All results below come from a machine-learned surrogate that estimates what the named method would give; none is a calculation or measurement. Some random noise has been added.

Entry for an overlayer of Ta (110) on Ni2Si (100) with Cl at a dose of 1.0e15 cm^-2 at the buried interface (remark: this method has passed no lab check, and failed one on pairs that react): estimated r2SCAN+rVV10 relaxed work of separation (impurity left on the energetically preferred surface) = about 0.6 J m⁻².
For an interface holding an amount of Si equivalent to 1.25 ML between In (101) and NaF (001) (remark: this method failed a lab check: a work of adhesion's change between two substrates), estimated r2SCAN+rVV10 gives the work of separation after relaxation as 0.4 J m⁻².
Here the relaxed work of separation (cost per unit area of detaching the film, with the impurity on the more favourable face) for the Ni (111)/MgGa2O4 (001) interface after the addition of 13.7 B atoms per square nanometre (remark: this method failed a lab check: a work of adhesion's change between two substrates) is given by estimated r2SCAN+rVV10 as 1.6 J m⁻².
Q: What is the estimated r2SCAN meta-GGA work of separation after relaxation for In (101) bonded to β-gallia-structured Al2O3 (100) with Cl at a coverage of 3/4 ML in between (remark: not checked against measurements)? A: about 0.1 J m⁻².
For the relaxed work of separation of a film of Cr (110) on NaF (001) with an amount of Cl equivalent to 0.50 ML at the interface (remark: not checked against measurements), estimated r2SCAN meta-GGA yields about 0.01 J m⁻².
Estimated r2SCAN meta-GGA predicts the separation energy per unit area (after relaxation, impurity kept on the side that minimizes the energy) for Cr (110) on NaF (001) with 1.1e15 atoms/cm² of B trapped beneath the film (remark: not checked against measurements) to be 0.4 J m⁻².
